Estimates for ideal, clean interfaces

P4/mmm FePd(001) on Pca21 HfO2(100) by estimated r2SCAN+rVV10 (remark: this method failed a lab check: work of separation) → work of separation 2.07 J/m²
TiC (100) grown on YScO₃ (100) by estimated r2SCAN+rVV10 (remark: this method failed a lab check: work of separation) → work of separation 1.78 J/m²
BaSb₂O₆ (101̄2) grown on InPO₄ (011) by estimated r2SCAN+rVV10 → work of separation 1.57 J/m²
LaTe (100) grown on NaF (100) by estimated r2SCAN+rVV10 (remark: this method failed a lab check: work of separation) → work of separation 0.49 J/m²
Pd₃B (001) grown on Th₃Sb₄ (110) by estimated r2SCAN+rVV10 (remark: this method failed a lab check: work of separation) → work of separation 2.3 J/m²
Ta (100) grown on K₂O (111) by estimated r2SCAN+rVV10 (remark: this method failed a lab check: work of separation) → work of separation 0.49 J/m²
WC (112̄0) grown on AlB₂ (101̄1) by estimated r2SCAN+rVV10 → work of separation 3.61 J/m²
Th (111) grown on ZrW₂ (110) by estimated r2SCAN+rVV10 → work of separation 3.45 J/m²
Fd-3m MgAl2O4(100) on P-4m2 InGaAs2(001) [zincblende (100)] by estimated r2SCAN+rVV10 → work of separation 1.27 J/m²
tetragonal BaTiO₃ (100) grown on PbI₂ (0001) by estimated r2SCAN+rVV10 → work of separation 0.37 J/m²
Pd₂Si (0001) grown on Pt₃Si (111̄) by estimated r2SCAN+rVV10 → work of separation 3.2 J/m²
In (101) on MoN-terminated δ-MoN-structured MoN (112̄0) by estimated r2SCAN+rVV10 (remark: this method has passed no lab check, and failed one on pairs that react) → work of separation 2.03 J/m²
Ta₂C (011̄1) grown on Nd (0001) by estimated r2SCAN+rVV10 → work of separation 2.7 J/m²
CuRhO₂ (101̄1) grown on SnS₂ (0001) by estimated r2SCAN+rVV10 → work of separation 0.36 J/m²
fcc Co (110) grown on WS₂ (0001) by estimated r2SCAN+rVV10 (remark: this method failed a lab check: work of separation) → work of separation 1.13 J/m²
monoclinic MoO₂ (010) grown on NiS (101̄1) by estimated r2SCAN+rVV10 → work of separation 1.57 J/m²
ZrB₁₂ (111) grown on Y₂BiO₂ (001) by estimated r2SCAN+rVV10 → work of separation 3.88 J/m²
Pm-3n Nb3Sn(110) on Fm-3m LaMg3(110) by estimated r2SCAN+rVV10 → work of separation 2.83 J/m²
Ni₃Si (110) grown on AlPO₄ (0001) by estimated r2SCAN+rVV10 (remark: this method failed a lab check: work of separation) → work of separation 1.98 J/m²
InNbO₄ (110) grown on ZnTiO₃ (101̄4) by estimated r2SCAN+rVV10 → work of separation 1.69 J/m²
Sm (0001) grown on BaO₂ (110) by estimated r2SCAN+rVV10 (remark: this method failed a lab check: work of separation) → work of separation 4.24 J/m²
B₁₃C₂ (011̄5) grown on cubic ZnS (110) by estimated r2SCAN+rVV10 (remark: this method failed a lab check: work of separation) → work of separation 1.47 J/m²
Hf₃Ge₂ (110) grown on Ti₅Si₃ (101̄0) by estimated r2SCAN+rVV10 → work of separation 3.97 J/m²
I41md NbAs(103) on P63/mmc Os(10-11) by estimated r2SCAN+rVV10 → work of separation 3.87 J/m²